Learned estimates of DFT results for possibly hypothetical materials (not simulated directly).

When Na4La3NpS8 (space group R-3m) is calculated with ML-DFT (r2SCAN), the me* (DOS) is 0.87 m0.
We ran ML-DFT (r2SCAN) on MgIn4Al2 (space group R-3m) and found that its elastic stiffness constant C44 is 13.8 GPa.
We ran ML-DFT (r2SCAN) on Hf2Fe4ZnSn (space group R-3m) and found that its figure of merit ρ0λ is 19.6 ×10⁻¹⁶ Ω m².
When NaBaScO3 (space group P21/m) is calculated with ML-DFT (r2SCAN), the VB1–VB2 splitting is 0.020 eV.
We ran ML-DFT (r2SCAN) on Ba4SrO5 (space group I4/m) and found that its electronic polarisability is 23.5 Å³ per formula unit.
We ran ML-DFT (r2SCAN) on Y2Pt9In (space group P4/mmm) and found that its g(EF) is 0.711 per eV per atom.
We ran ML-DFT (r2SCAN) on BeZn2P2 (space group P-3m1) (T/K = 300) and found that its frequency below which phonons contribute 50% of κL is 56.7 1/cm.
When PtCuSi (space group F-43m) is calculated with ML-DFT (r2SCAN), the intensity reflection coefficient at 633 nm is 89.0 %.